Surrogate-model predictions

tetragonal Zr₉S₂(001)/tetragonal Ti₅Si₄(001) / ML-r²SCAN+rVV10 / ideal work of separation 3.97 J m-2
Cmcm Sr2Ta2O7(010) on Pnma YScO3(001) / ML-r²SCAN+rVV10 / ideal work of separation 1.42 J m-2
La(001) on ZnF₂(110) / ML-r²SCAN+rVV10 (remark: this method failed a lab check: a work of adhesion's change between two substrates) / ideal work of separation 2.3 J m-2
bct In(001)/orthorhombic FeAl₆(111) / ML-r²SCAN+rVV10 / ideal work of separation 1.36 J m-2
MAX-phase Ti₂GaN(101̄0)/tetragonal Bi₂O₂Se(101) / ML-r²SCAN+rVV10 (remark: this method failed a lab check: work of separation) / ideal work of separation 1.06 J m-2
Fd-3m LuRh2(110) on Im-3m Cr(100) / ML-r²SCAN+rVV10 / ideal work of separation 4.07 J m-2
Pm-3m TmAu(110) on Fm-3m CaSe(100) / ML-r²SCAN+rVV10 (remark: this method failed a lab check: work of separation) / ideal work of separation 0.84 J m-2
cubic YZn(110)/tetragonal NbPd₃(112) / ML-r²SCAN+rVV10 / ideal work of separation 3.33 J m-2
trigonal SrMg₂As₂(101̄1)/t-HfO₂(001) / ML-r²SCAN+rVV10 / ideal work of separation 0.8 J m-2
hexagonal Hf₂S(101̄0)/cubic Li₂S(111) / ML-r²SCAN+rVV10 (remark: this method failed a lab check: work of separation) / ideal work of separation 0.48 J m-2
Ta(110) on RuB2(110) (ruthenium diboride structure) / ML-r²SCAN+rVV10 (remark: this method has passed no lab check, and failed one on pairs that react) / ideal work of separation 5.42 J m-2
tetragonal BiOF(001)/t-ZrO₂(001) / ML-r²SCAN+rVV10 / ideal work of separation 1.04 J m-2
cubic YMg(110)/orthorhombic Sc₂S₃(001) / ML-r²SCAN+rVV10 (remark: this method failed a lab check: work of separation) / ideal work of separation 1.72 J m-2
ζ-Fe2N-type W₂C(010)/zinc-blende BN(110) / ML-r²SCAN+rVV10 (remark: this method failed a lab check: work of separation) / ideal work of separation 2.59 J m-2
cubic Fe₄N(100)/monoclinic Ni₃Sn₄(001) / ML-r²SCAN+rVV10 / ideal work of separation 3.41 J m-2
hexagonal Hf₅Al₃N(101̄0)/orthorhombic perovskite NdRhO₃(001) / ML-r²SCAN+rVV10 (remark: this method failed a lab check: work of separation) / ideal work of separation 4.78 J m-2
tetragonal Mo₂N(101)/rhombohedral KPrS₂(101̄4) / ML-r²SCAN+rVV10 (remark: this method failed a lab check: work of separation) / ideal work of separation 1.82 J m-2
trigonal La₂O₂S(011̄1)/rhombohedral Ba₂NF(101̄4) / ML-r²SCAN+rVV10 / ideal work of separation 0.9 J m-2
tetragonal NbAs(001)/orthorhombic TiGe₂(010) / ML-r²SCAN+rVV10 / ideal work of separation 3.58 J m-2
Fm-3m Cu(111) on I-43d Th3P4(110) / ML-r²SCAN+rVV10 (remark: this method failed a lab check: work of separation) / ideal work of separation 2.12 J m-2
trigonal Ni₂In₃(101̄0)/cubic MgS(100) / ML-r²SCAN+rVV10 (remark: this method failed a lab check: work of separation) / ideal work of separation 0.63 J m-2
α-Ti₃SiC₂(0001)/cubic SrMg(111) / ML-r²SCAN+rVV10 / ideal work of separation 2.29 J m-2
Ag(111) on YAlO₃(100) / ML-r²SCAN+rVV10 (remark: this method failed a lab check: a work of adhesion's change between two substrates) / ideal work of separation 0.9 J m-2
cubic TbHg(110)/cubic Cu₃Au(100) / ML-r²SCAN+rVV10 / ideal work of separation 2.76 J m-2